Estimated by a model fitted to DFT

P4/mbm Mo3B2(100) on Fm-3m TiN(100); ML-estimated r2SCAN+rVV10; work of separation W_sep: 3.58 J/m^2
P6/mmm LaCu2(0001) on Fm-3m Ir(111); ML-estimated r2SCAN+rVV10; work of separation W_sep: 3.87 J/m^2
film of Rh(111) (Fm-3m) on V2GaC(0001) (P6_3/mmc); ML-estimated r2SCAN+rVV10; work of separation W_sep: 6.29 J/m^2
film of Li2AgSb(100) (F-43m) on MgO(100) (Fm-3m); ML-estimated r2SCAN+rVV10; work of separation W_sep: 0.7 J/m^2
film of ZrW2(100) (Fd-3m) on TaIr3(100) (Pm-3m); ML-estimated r2SCAN+rVV10; work of separation W_sep: 6.27 J/m^2
film of FeBO3(10-11) (R-3c) on ZnSb2O6(101) (P4_2/mnm); ML-estimated r2SCAN+rVV10; work of separation W_sep: 1.34 J/m^2
film of PtGe2(101) (Pnnm) on YSi2(001) (I4_1/amd); ML-estimated r2SCAN+rVV10; work of separation W_sep: 2.02 J/m^2
film of Ti3AlC2(0001) (P6_3/mmc) on 6H SiC(0001)B; ML-estimated r2SCAN+rVV10 (remark: this method failed a lab check: work of separation); work of separation W_sep: 6.17 J/m^2
I4/mmm Gd2BiO2(001) on P63mc MgTe(11-20); ML-estimated r2SCAN+rVV10 (remark: this method failed a lab check: work of separation); work of separation W_sep: 1.15 J/m^2
film of Ru(10-11) (P6_3/mmc) on BaSnF6(11-20) (R-3); ML-estimated r2SCAN+rVV10 (remark: this method failed a lab check: work of separation); work of separation W_sep: 0.52 J/m^2
film of Au2O3(010) (Fdd2) on CaPtF6(01-12) (R-3); ML-estimated r2SCAN+rVV10; work of separation W_sep: 0.88 J/m^2
film of In(001) (I4/mmm) on PtCoO2(0001) (R-3m); ML-estimated r2SCAN+rVV10; work of separation W_sep: 4.2 J/m^2
film of Zr2N2S(0001) (P6_3/mmc) on SnO2(101) (P4_2/mnm); ML-estimated r2SCAN+rVV10; work of separation W_sep: 1.35 J/m^2
film of Ti2C(111) (Fd-3m) on ScCl3(0001) (R-3); ML-estimated r2SCAN+rVV10 (remark: this method failed a lab check: work of separation); work of separation W_sep: 1.46 J/m^2
film of NiSi2(111) (Fm-3m) on Y4C5(010) (Pbam); ML-estimated r2SCAN+rVV10; work of separation W_sep: 3.19 J/m^2
P4/nmm ZrS(001) on C2/m Al2O3(100); ML-estimated r2SCAN+rVV10 (remark: this method failed a lab check: work of separation); work of separation W_sep: 0.41 J/m^2
film of LaB6(111) (Pm-3m) on ZrPtGe(101) (Pnma); ML-estimated r2SCAN+rVV10; work of separation W_sep: 2.21 J/m^2
film of FePt(001) (P4/mmm) on Ta(110) (Im-3m); ML-estimated r2SCAN+rVV10; work of separation W_sep: 6.02 J/m^2
P63/mmc Pt2Si3(0001) on Pm-3m ZrRu(111); ML-estimated r2SCAN+rVV10; work of separation W_sep: 4.1 J/m^2
film of PtIn2(111) (Fm-3m) on YH2(111) (Fm-3m); ML-estimated r2SCAN+rVV10; work of separation W_sep: 1.26 J/m^2
film of Rh(111) on InTaO4(010) (wolframite type); ML-estimated r2SCAN+rVV10 (remark: this method failed a lab check: a work of adhesion's change between two substrates); work of separation W_sep: 1.54 J/m^2
film of K(110) (Im-3m) on Cu2GeTe3(101) (Imm2); ML-estimated r2SCAN+rVV10; work of separation W_sep: 0.91 J/m^2
NiAl(110) on La2O3(0001) (A-type sesquioxide structure); ML-estimated r2SCAN+rVV10 (remark: this method failed a lab check: a work of adhesion's change between two substrates); work of separation W_sep: 1.07 J/m^2
film of Co2Al9(001) (P2_1/c) on Ti8C5(01-12) (R-3m); ML-estimated r2SCAN+rVV10; work of separation W_sep: 3.22 J/m^2
film of FePt(100) (P4/mmm) on SiO2(001) (I-42d); ML-estimated r2SCAN+rVV10 (remark: this method failed a lab check: work of separation); work of separation W_sep: 2.04 J/m^2
film of HgF2(110) (Fm-3m) on GaAs(110) (F-43m); ML-estimated r2SCAN+rVV10; work of separation W_sep: 2.02 J/m^2
film of Sb(0001) (R-3m) on Nb3Te4(10-10) (P6_3/m); ML-estimated r2SCAN+rVV10; work of separation W_sep: 0.72 J/m^2
film of Er(0001) (P6_3/mmc) on YCu5(10-10) (P6/mmm); ML-estimated r2SCAN+rVV10; work of separation W_sep: 3.03 J/m^2
film of Ta5Ge3(110) (I4/mcm) on C(100) (Fd-3m); ML-estimated r2SCAN+rVV10 (remark: this method failed a lab check: work of separation); work of separation W_sep: 6.13 J/m^2
film of ZrO2(001) (P4_2/nmc) on FeSe2(010) (Pnnm); ML-estimated r2SCAN+rVV10; work of separation W_sep: 0.72 J/m^2
P42/mnm CrO2(100) on P-31m BaSb2O6(11-20); ML-estimated r2SCAN+rVV10 (remark: this method failed a lab check: work of separation); work of separation W_sep: 1.26 J/m^2
film of Mo3B2(201) (P4/mbm) on Hf2S(0001) (P6_3/mmc); ML-estimated r2SCAN+rVV10; work of separation W_sep: 4.52 J/m^2